Neural-network predictions for materials that may not exist

With ML-r2SCAN, we obtain for RhBi on c-BN(001) an interface energy of 5.01 J/m².
Calculations on WCaF5 (space group C2/c, monoclinic) with ML-r2SCAN+U yield a hole mass of 12.6 m_e.
Calculations on InZr3N (space group Pm-3m, cubic) with ML-r2SCAN, quasi-harmonic to first order yield a mean linear thermal expansion at 300 K by r2SCAN of 6.3 10⁻⁶/K.
Calculations on V2Cr3Re3Si4Sn3O29 (space group P1, triclinic) with ML-r2SCAN+U yield a predicted band gap of 0.56 eV.
Calculations on HfAs2O5 (space group C2/c) with ML-r2SCAN yield a mean electron mass of 1.16 electron masses.
Calculations on Sr3Co on amorphous ZrO2 with ML-r2SCAN (remark: a learned potential made the glass) yield a unrelaxed work of separation of 2.93 J/m².
Calculations on the (111) surface of TiPo (space group Pm-3m) with ML-r2SCAN+rVV10 yield a surface energy of 0.42 J/m².
With ML-HSE06, we obtain for a Cl-for-O substitution in Nb2Mg4O9 (space group P-3c1, trigonal) (remark: further charges may be stable) a transition level above valence band (0/-1) of 4.56 eV.